Values estimated by a neural network for materials that may not exist (not first-principles results):

C3H6O2 (space group No. 62) by ML-r²SCAN shifted to the HSE06 gap → constringence 71
NpOCl2 (space group No. 71) by ML-r²SCAN+rVV10 shifted to the HSE06 gap → constringence 22.4
C22H24AgN4O4 (space group No. 2) by ML-r²SCAN+rVV10 shifted to the HSE06 gap → constringence 21.6
K2Ga2O7H6 (space group No. 41) by ML-r²SCAN shifted to the HSE06 gap → constringence 58.4
Y2BiInO7 (space group C2221) by ML-r²SCAN shifted to the HSE06 gap → constringence 15.5
AgNa2SbO4 (space group No. 31) by ML-r²SCAN shifted to the HSE06 gap → constringence 16.7
VSnNaO5 (space group No. 15) by ML-r²SCAN shifted to the HSE06 gap → constringence 26.0
Ba8LuTl3Sb4O24 (space group Fm-3m) by ML-r²SCAN shifted to the HSE06 gap → constringence 17.7
KNpTa2TiO10 (space group P321) by ML-r²SCAN shifted to the HSE06 gap → constringence 24.0
GaZn2LiO4 (space group No. 123) by ML-r²SCAN shifted to the HSE06 gap → constringence 30.2
V2P2O7 (space group No. 12) by ML-r²SCAN+U shifted to the HSE06 gap → constringence 59.1
C4H8N10O2 (space group No. 2) by ML-r²SCAN+rVV10 shifted to the HSE06 gap → constringence 14.4
IrPbCsF6 (space group No. 149) by ML-r²SCAN+rVV10 shifted to the HSE06 gap → constringence 39.0
GaAlGeO4 (space group P31c) by ML-r²SCAN shifted to the HSE06 gap → constringence 30.5
TcIn3Rb6K9I4Br18 (space group No. 2) by ML-r²SCAN+rVV10 shifted to the HSE06 gap → constringence 12.3
Ti4Ca2O9F2 (space group No. 12) by ML-r²SCAN shifted to the HSE06 gap → constringence 26.1